1. InSCl (Pmmn): ML-r2SCAN+rVV10 vibrational free energy (100 K) 28.8 meV/atom
2. CuTiS$_3$ (Pnma): ML-r2SCAN vibrational free energy (100 K) 37.5 meV/atom
3. K$_4$Cd$_2$Sb$_2$O$_{11}$ (P6$_3$/mmc): ML-r2SCAN vibrational free energy (100 K) 50.1 meV/atom
4. Na2O2 (P42/mnm): ML-r2SCAN vibrational free energy (100 K) 51.5 meV/atom
5. MnSnGeO$_5$ (P$\bar{1}$): ML-r2SCAN+U vibrational free energy (100 K) 67.7 meV/atom
6. CsNdTi2O6 (Pmc21): ML-r2SCAN vibrational free energy (100 K) 59.3 meV/atom
7. AlGeMoO$_6$ (P2$_1$): ML-r2SCAN+U vibrational free energy (100 K) 81.6 meV/atom
8. TbAgSn (P6$_3$mc): ML-r2SCAN vibrational free energy (100 K) 12.5 meV/atom
9. As$_2$Cl$_3$ (C2/c): ML-r2SCAN+U vibrational free energy (100 K) 22.4 meV/atom
10. BaAc$_9$Ge$_2$S$_8$ (P4/nmm): ML-r2SCAN vibrational free energy (100 K) 18.0 meV/atom
11. CaGe(BO$_3$)$_2$ (R$\bar{3}$): ML-r2SCAN vibrational free energy (100 K) 102.6 meV/atom
12. FrSF5 (Cmce): ML-r2SCAN vibrational free energy (100 K) 43.2 meV/atom
13. AgZn2GaTe4 (I-42m): ML-r2SCAN+rVV10 vibrational free energy (100 K) 14.6 meV/atom
14. Ba$_4$Bi$_6$O$_{19}$ (I23): ML-r2SCAN vibrational free energy (100 K) 51.9 meV/atom
15. Ba6Te3OS2 (C2/m): ML-r2SCAN+rVV10 vibrational free energy (100 K) 11.4 meV/atom
16. Ge$_2$SiO$_6$ (P$\bar{4}$2$_1$m): ML-r2SCAN vibrational free energy (100 K) 90.0 meV/atom
17. Th2CrS6 (C2/m): ML-r2SCAN+rVV10 vibrational free energy (100 K) 31.9 meV/atom
18. Fe$_7$O$_8$ (R3m): ML-r2SCAN vibrational free energy (100 K) 56.8 meV/atom
19. Rb2BePo2 (Ibam): ML-r2SCAN vibrational free energy (100 K) 10.8 meV/atom
20. CrGeS3 (P21/m): ML-r2SCAN+rVV10 vibrational free energy (100 K) 40.4 meV/atom
21. ScGaN$_2$ (Pmc2$_1$): ML-r2SCAN vibrational free energy (100 K) 72.0 meV/atom
22. EuAgSn (P6$_3$mc): ML-r2SCAN vibrational free energy (100 K) 8.6 meV/atom
23. HfSi$_{12}$Mo$_3$ (Pbam): ML-r2SCAN vibrational free energy (100 K) 52.2 meV/atom
24. SrGa$_2$As$_2$O (P6$_3$mc): ML-r2SCAN vibrational free energy (100 K) 33.4 meV/atom
25. HoCuS$_4$ (C2/m): ML-r2SCAN vibrational free energy (100 K) 33.8 meV/atom
26. Ba$_2$ZnSeO$_6$ (C2/c): ML-r2SCAN vibrational free energy (100 K) 54.6 meV/atom
27. cubic TlTi3N (Pm-3m, No. 221): ML-r2SCAN vibrational free energy (100 K) 43.6 meV/atom
28. PdRuBi (F-43m): ML-r2SCAN vibrational free energy (100 K) 14.5 meV/atom
29. KInGa$_2$Cl$_8$ (P$\bar{3}$m1): ML-r2SCAN+rVV10 vibrational free energy (100 K) 18.1 meV/atom
30. Ag$_4$HfTe$_4$ (I$\bar{4}$2m): ML-r2SCAN+rVV10 vibrational free energy (100 K) 7.8 meV/atom
31. CuTeSe4 (C2/m): ML-r2SCAN+rVV10 vibrational free energy (100 K) 15.4 meV/atom